In place of calculations or measurements, all entries below give a machine-learned model's estimate of what the named method would yield. Some random noise has been added.

Modelling Bi on Se's site next to Si on Se's site in zinc-blende ZnSe (F-43m) with ML-predicted HSE06, one finds that the binding energy (positive if they attract) (between neutral defects) is about 0.69 eV.
Entry for Nb at an interstitial site at the VN (rock salt)/Si(100) interface (remark: an idealized interface): ML-predicted r2SCAN segregation energy per dopant atom = -2.2 eV.
[ML-predicted HSE06] The E_b (neutral pair from neutral constituents, energy released on pairing) for the Hf_{i}-As_{Si} complex in zinc-blende Si0.5Ge0.5 (F-43m, chemically ordered alloy) is 0.47 eV.
Within the ML-predicted r²SCAN+rVV10 approximation, the relaxed film-substrate work of separation for an overlayer of Mo(110) on LaAlO3(10-14) (rhombohedral perovskite type) with Ti at 0.50 monolayer coverage at the buried interface (remark: this method failed a lab check: a work of adhesion's change between two substrates) takes the value about 2.1 J/m².
In the ML-predicted r2SCAN description of Fe(110) bonded to NaCl(110) (rock salt type) with 4.6 atoms of S per square nanometre in between (remark: not checked against measurements), the work of separation (relaxed, with the impurity staying on whichever surface gives the lower energy) is 0.35 J/m².
Modelling the sulfur–niobium complex (S(Sb)–Nbᵢ) in GaSb-I with ML-predicted HSE06, one finds that the binding energy for neutral pair from neutral constituents (positive = bound) is 0.7 eV.
The value we adopt for the ML-predicted r2SCAN dopant segregation energy (best interface site relative to the semiconductor interior, negative if the interface is preferred) of Co at an interstitial site at the SrSi/SiGe(110) interface (remark: an idealized interface) is -1.7 eV.
Estimated binding energy (positive if they attract) (between neutral defects) for a defect pair of C incorporated on the Ge sublattice and interstitial W in zinc-blende SiGe (modeled as an ordered alloy) (ML-predicted HSE06): 0.19 eV.
With exchange and correlation described by ML-predicted r²SCAN+rVV10, the separation energy per unit area (after relaxation, impurity kept on the side that minimizes the energy) for TiN(001)/TaN-terminated Ta2N(11-21) (ε-Fe2N type) with Ti at 5.9 atoms per nm² between film and substrate (remark: this method has passed no lab check, and failed one on pairs that react) is 2.2 J/m².
The predicted pair binding energy (energy cost of separating the pair) for neutral defects for the complex formed by a cobalt atom occupying a zinc lattice site and the nickel interstitial (Co_Zn–Ni_i) in SeZn, using ML-predicted HSE06, is 1.6 eV.
In the ML-predicted HSE06 description of Fe on Sn's site next to H on O's site in alpha-SnO (P4/nmm), the binding energy (positive if they attract) (between neutral defects) is 1.10 eV.
We report the ML-predicted r2SCAN relaxed separation energy per unit area for CoAl(110) bonded to TiSi2(111) (C54 structure) with B impurities at 3.3e14 cm⁻² in between (remark: not checked against measurements) as 3.0 J/m².
Entry for Pt at an interstitial site at the interface of Si(110) with an overlayer of RhSi (remark: an idealized interface): ML-predicted r2SCAN segregation energy (best interface site versus semiconductor bulk, negative values favour pile-up) = -2.15 eV.
The pair binding energy (> 0 is attractive) for neutral defects obtained with ML-predicted HSE06 for the Mg–Ta complex (Mg_Si–Ta_Ge) in zinc blende GeSi (chemically ordered alloy) is 2.0 eV.
Modelling an overlayer of Pb(111) on B-terminated ZrB2(0001) (aluminium diboride type) with S at 1/4 monolayer coverage at the buried interface (remark: this method has passed no lab check, and failed one on pairs that react) with ML-predicted r²SCAN+rVV10, one finds that the interfacial work of separation is about 1.8 J/m².
